Machine-learning estimates for real and hypothetical materials (not first-principles results):

Q: What does ML-r2SCAN meta-GGA give for Co2Ni3Rh2 in C2/m, #12?
A: The G-modulus is 97 GPa.

Task: estimate the ML-HSE06 + spin-orbit coupling result for the interface of GaAs1−xPx (x = 0.0625) with magnesium selenide grown on Zn0.8125Cd0.1875S(110) (remark: this method failed a lab check).
Answer: ΔEc (MgSe relative to GaAs0.9375P0.0625) -0.1 eV